Within ML-DFT-r2SCAN, CdAgRuPt4 in Imm2 is found to have a plasma frequency of 4.56 eV. Within ML-DFT-r2SCAN, the (100) facet of Hg2Cr3IrO8 in P4332 is found to have a surface energy γ of 1.15 J/m2. The (001) surface of MnTmF5 in Cmcm (from the bulk band edges) was studied in ML-r²SCAN+U (remark: 4f levels left out), where its IP equals 6.90 eV. The neutral Ba vacancy (V_Ba) in SnBaF6 in R-3 (Ba-rich) was studied in ML-r²SCAN+U, where its formation energy equals 16.29 eV. Within ML-DFT-r2SCAN, LiS2 in Pa-3 is found to have a G-modulus of 23.3 GPa. Within ML-DFT-r2SCAN, iron-cobalt-phosphorus glass (53 at.% Fe, 27 at.% Co and 20 at.% P) (remark: a learned potential made the glass; the modulus is about 15% above a fully relaxed glass's) is found to have a tensile modulus of 155 GPa. amorphous Ta12.7Zr10.2Hf5.7Lu3.2O68.3 was studied in ML-r²SCAN+rVV10 (remark: a learned potential made the glass), where its formation energy relative to the pure elements equals -3.42 eV atom⁻¹. Dy2Nb6MoO21 in I41/acd was studied in ML-DFT-r2SCAN, where its ε∞ equals 4.98.